Machine-learning estimates, not calculations

Compound, Symmetry, System, Functional, Result
molybdenite (molybdenum disulfide), P63/mmc, Mo-site K next to a Fe interstitial, estimated HSE06 hybrid DFT, binding energy (positive if they attract) (K_Mo(-1) + Fe_i(+2) → K_Mo–Fe_i(+1)) 1.51 eV
diamond-cubic germanium, -, F interstitial next to a Li interstitial, ML-predicted HSE06 hybrid DFT, binding energy (positive if they attract) (between neutral defects) 1.3 eV
bixbyite indium oxide, Ia-3, In-site Be next to In-site Ta, ML-predicted HSE06 hybrid DFT, binding energy (positive if they attract) (Be_In(-1) + Ta_In(+2) → Be_In–Ta_In(+1)) 1.01 eV
zincblende gallium phosphide, -, P-site N next to Ga-site Ni, ML-HSE06 hybrid DFT, binding energy (positive if they attract) (Fermi level at the valence band's top) 0.1 eV
anatase titanium dioxide, -, Ti-site Mg next to a Li interstitial, surrogate HSE06 hybrid DFT, binding energy (positive if they attract) (Mg_Ti(+1) + Li_i(+1) → Mg_Ti–Li_i(+2)) 0.15 eV
wurtzite aluminum nitride, -, N-site Cl next to an Al monovacancy, ML-estimated HSE06 hybrid DFT, binding energy (positive if they attract) (Fermi level at mid-gap) 4.57 eV
wurtzite beryllium oxide, -, Be-site B next to Be-site Zr, surrogate HSE06 hybrid DFT, binding energy (positive if they attract) (between neutral defects) 2.17 eV
zincite (zinc oxide), -, O-site N next to a F interstitial, ML-predicted HSE06 hybrid DFT, binding energy (positive if they attract) (N_O(+3) + F_i(-1) → N_O–F_i(+2)) 2.26 eV
quartz (silica), P3221, Si-site Zn next to a Si monovacancy, ML-predicted HSE06 hybrid DFT, binding energy (positive if they attract) (Zn_Si(+1) + v_Si(0) → Zn_Si–v_Si(+1)) 2.87 eV
monoclinic HfZrO4 (HZO), Pc, "Zr-site Mg next to O-site N, ordered alloy structure", ML-HSE06 hybrid DFT, binding energy (positive if they attract) (Mg_Zr(-2) + N_O(+5) → Mg_Zr–N_O(+3)) 3.34 eV
c-boron nitride, -, B-site In next to B-site Si, ML-predicted HSE06 hybrid DFT, binding energy (positive if they attract) (In_B(0) + Si_B(+1) → In_B–Si_B(+1)) -0.17 eV
monoclinic gallium oxide, -, Ga-site Cd next to Ga-site Li, ML-predicted HSE06 hybrid DFT, binding energy (positive if they attract) (Cd_Ga(-1) + Li_Ga(+1) → Cd_Ga–Li_Ga(0)) 1 eV